{"formula": "InTc6P(100) surface", "sg": "Pm-3", "xc": "ML-r²SCAN", "work function [eV]": 4.48}
{"formula": "palladium(II) selenate (PdSeO4)", "sg": "P-3m1", "xc": "ML-r²SCAN", "hole mass [m_e]": 5.9}
{"formula": "1L-ZrS3/Pt(100)", "xc": "ML-r2SCAN+rVV10 with HSE06 band edges", "remark": "this method failed a lab check", "electron barrier [eV]": 0.35}
{"formula": "HgBiS2Cl", "sg": "Pnma", "xc": "ML-r²SCAN", "electronic permittivity": 7.42}
{"formula": "Hg3Te2I2(221) surface", "sg": "Cmm2", "xc": "ML-r2SCAN+rVV10", "surface energy [J/m²]": 0.24}
{"formula": "Ni2Fe4Mg2B", "sg": "P-62m", "xc": "ML-GGA-PBEsol", "resistivity at 300 K [μΩ cm]": 27.7}
{"formula": "interface between crystalline Mo3Pd and a-HfO2, with 4.5 O/nm² at the interface", "xc": "ML-r²SCAN", "remark": "a learned potential made the glass", "unrelaxed work of separation [J/m²]": 2.75}
{"formula": "Zn3Ru8Te19", "sg": "Pmn21", "xc": "ML-r²SCAN", "bulk modulus [GPa]": 94}
{"formula": "GaRb2AsO4", "sg": "P-42m", "xc": "ML-r²SCAN", "electronic permittivity": 2.87}
{"formula": "junction between In0.375Al0.0625Ga0.5625As0.25P0.75 and AlP0.4375As0.5625 on a (110) Ge substrate", "xc": "ML-HSE06 with spin–orbit coupling", "remark": "this method failed a lab check", "electron barrier from the first layer into the second [eV]": -0.17}
{"formula": "Ni2MgEr2(3-1-21) surface", "sg": "R-3", "xc": "ML-LDA", "surface energy [J/m²]": 1.38}
{"formula": "AlCoB", "sg": "P1", "xc": "ML-GGA-PBEsol", "resistivity at 300 K [μΩ cm]": 40.9}